None of the values below was calculated or measured; each is a machine-learned estimate of what the named method would yield. Some random noise has been added.

Next is a single Ga atom replacing Si in the interfacial region of ZrW2/Si(111) (remark: an idealized interface), where ML-DFT (r2SCAN) puts the segregation energy (energy change on moving the dopant from inside the semiconductor to its most stable interface site) at -0.8 eV.
Q: What is the ML-DFT (r2SCAN) segregation energy per dopant atom for the TaRh3 (relaxed from COD 1537859)/Si(001) interface with a single Ge atom replacing Si (remark: an idealized interface)? A: 0.1 eV.
Here the best-site segregation energy for the Li_i defect at the junction of CaSi and Ge(001) (remark: an idealized interface) is given by ML-DFT (r2SCAN) as -0.2 eV.
For the bulk-to-interface transfer energy (dopant energy at the best interface site minus that in the semiconductor) for the Hf5Ge3 (Mn5Si3 type)/Si(001) interface with the Ni_i defect (remark: an idealized interface), the ML-DFT (r2SCAN) value is -1.70 eV.
Note on the Co interstitial at the junction of BaGe6 and Si(110) (remark: an idealized interface): interfacial segregation energy (energy at the preferred interface site, taking the semiconductor interior as zero) with ML-DFT (r2SCAN) is -1.5 eV.
The segregation energy (final minus initial energy as the dopant leaves the semiconductor interior for the best interface site) obtained with ML-DFT (r2SCAN) for substitutional P on the Si site at the junction of Sc (hcp) and SiGe(110) (remark: an idealized interface) is -1.8 eV.
Using ML-DFT (r2SCAN), we find that the dopant segregation energy (positive if the dopant prefers the semiconductor interior to every interface site) for the Ni_i defect at the buried interface of a-SiO1.22N0.52-covered SiGe(001) (remark: an idealized interface; a learned potential made the glass) is about -0.22 eV.
In ML-DFT (r2SCAN), the interfacial segregation energy (energy at the preferred interface site, taking the semiconductor interior as zero) associated with the N interstitial at the boundary between Si(111) and a film of BaGe (relaxed from COD 2311050) (remark: an idealized interface) is -2.00 eV.
Our ML-DFT (r2SCAN) estimate of the segregation energy per atom (most stable interface position minus a position inside the semiconductor) for an extra Hf atom between lattice sites at the plane of contact between a-Ca0.8Ge0.2O1.2 and SiGe(001) (remark: an idealized interface; a learned potential made the glass) is -3.8 eV.
Using ML-DFT (r2SCAN), we find that the bulk-to-interface transfer energy (dopant energy at the best interface site minus that in the semiconductor) for a single Al interstitial located at the Ge(001)/Os boundary (remark: an idealized interface) is about -3.36 eV.
Question: For Sn on the Si sublattice placed at the Y-on-SiGe(001) interface (remark: an idealized interface), what is the minimum segregation energy (interface minus semiconductor interior, at the most favourable site) in ML-DFT (r2SCAN)? Answer: -0.12 eV.
For the segregation energy (minimum dopant energy over interface sites minus its energy within the semiconductor) for a single Al atom replacing Si at the interface of Ta2Si on SiGe(001) (remark: an idealized interface), the ML-DFT (r2SCAN) value is -0.4 eV.
Density functional theory with ML-DFT (r2SCAN) puts the best-site segregation energy (interface minus semiconductor interior) for a substitutional Sn atom located at the SiGe(001)/Cr boundary (remark: an idealized interface) at about -0.23 eV.
